Machine-learning estimates, not calculations

According to ML-r2SCAN+rVV10, P6/mmm VB2(10-11) on I4/mmm Y2BiO2(101) has an interfacial work of separation of 1.19 J/m².
At the ML-r2SCAN+rVV10 level, the NdPt2(110)/PrCd(110) interface shows an interfacial work of separation of 2.9 J/m².
According to ML-r2SCAN+rVV10, the V2GaC(0001)/Au(111) interface has an interfacial work of separation of 4.52 J/m².
According to ML-r2SCAN+rVV10, the ZnAl2O4(100)/LaOCl(001) interface has an interfacial work of separation of 1.42 J/m².
At the ML-r2SCAN+rVV10 level, Fm-3m PtSn2(111) on Pmc21 ScAlN2(010) [wurtzite (10-10)] (remark: this method failed a lab check: work of separation) shows an interfacial work of separation of 1.31 J/m².
According to ML-r2SCAN+rVV10, Amm2 KNbO3(010) on I4/mmm SnF4(001) has an interfacial work of separation of 0.51 J/m².
According to ML-r2SCAN+rVV10, Bi2O3(−101) covered by Os(0001) (remark: this method failed a lab check: a work of adhesion's change between two substrates) has an interfacial work of separation of 1.55 J/m².
At the ML-r2SCAN+rVV10 level, the Mo3B2(100)/WP2(021) interface shows an interfacial work of separation of 4.15 J/m².
According to ML-r2SCAN+rVV10, the Gd3BiO3(001)/YOF(01-12) interface has an interfacial work of separation of 1 J/m².
According to ML-r2SCAN+rVV10, the FePt(101)/BaNiO3(10-10) interface (remark: this method failed a lab check: work of separation) has an interfacial work of separation of 0.93 J/m².
According to ML-r2SCAN+rVV10, the CaF2(110)/LiCl(100) interface has an interfacial work of separation of 0.46 J/m².
At the ML-r2SCAN+rVV10 level, WO3(−101) covered by Au(001) (remark: this method failed a lab check: a work of adhesion's change between two substrates) shows an interfacial work of separation of 0.48 J/m².
At the ML-r2SCAN+rVV10 level, the Li3NbO4(100)/InGaAs2(001) [zincblende (100)] interface shows an interfacial work of separation of 0.67 J/m².
According to ML-r2SCAN+rVV10, the Mn2Au(110)/rhombohedral Al2O3(0001) interface (remark: this method failed a lab check: work of separation) has an interfacial work of separation of 1.51 J/m².
According to ML-r2SCAN+rVV10, P42/mnm RuO2(110) on Pnnm In4Te3(010) (remark: this method failed a lab check: work of separation) has an interfacial work of separation of 0.65 J/m².
According to ML-r2SCAN+rVV10, P63/mmc Zr2InN(0001) on F-43m GaSb(110) (remark: this method failed a lab check: work of separation) has an interfacial work of separation of 2.64 J/m².
According to ML-r2SCAN+rVV10, the RuO2(110)/NdCd(110) interface has an interfacial work of separation of 3.97 J/m².
At the ML-r2SCAN+rVV10 level, the LaS(100)/Cr2AlC(0001) interface shows an interfacial work of separation of 2.11 J/m².
According to ML-r2SCAN+rVV10, In(101) on GaN(10−10) (wurtzite structure) (remark: this method failed its lab check) has an interfacial work of separation of 1.28 J/m².
According to ML-r2SCAN+rVV10, the MoP(10-11)/CoPt(101) interface has an interfacial work of separation of 3.62 J/m².
At the ML-r2SCAN+rVV10 level, the TaGe2(10-10)/V3Sb(100) interface shows an interfacial work of separation of 3.89 J/m².
At the ML-r2SCAN+rVV10 level, the CoPt(100)/TiH2(112) interface shows an interfacial work of separation of 3.56 J/m².
At the ML-r2SCAN+rVV10 level, the TiN(100)/Sr3V2O8(0001) interface (remark: this method failed a lab check: work of separation) shows an interfacial work of separation of 0.81 J/m².
According to ML-r2SCAN+rVV10, the ErMg(110)/Lu2WO6(100) interface (remark: this method failed a lab check: work of separation) has an interfacial work of separation of 2.49 J/m².
According to ML-r2SCAN+rVV10, the LiZnP(110)/Rb2Se(111) interface has an interfacial work of separation of 0.35 J/m².
According to ML-r2SCAN+rVV10, the HoTl(110)/Sr2TiO4(001) interface (remark: this method failed a lab check: work of separation) has an interfacial work of separation of 1.3 J/m².
According to ML-r2SCAN+rVV10, the V2AlC(0001)/TeO2(101) interface (remark: this method failed a lab check: work of separation) has an interfacial work of separation of 4.81 J/m².
At the ML-r2SCAN+rVV10 level, the NbRu(101)/ZnSb2O6(100) interface (remark: this method failed a lab check: work of separation) shows an interfacial work of separation of 4.45 J/m².
According to ML-r2SCAN+rVV10, the MgO(100)/InGaP2(100) [zincblende (110)] interface has an interfacial work of separation of 0.39 J/m².
At the ML-r2SCAN+rVV10 level, the ScTe(10-10)/Li2CeP2(0001) interface (remark: this method failed a lab check: work of separation) shows an interfacial work of separation of 0.34 J/m².
At the ML-r2SCAN+rVV10 level, the Au(100)/cubic CdS(110) interface (remark: this method failed a lab check: work of separation) shows an interfacial work of separation of 1.04 J/m².
According to ML-r2SCAN+rVV10, the SrMg2As2(10-11)/Na2Te(110) interface has an interfacial work of separation of 0.46 J/m².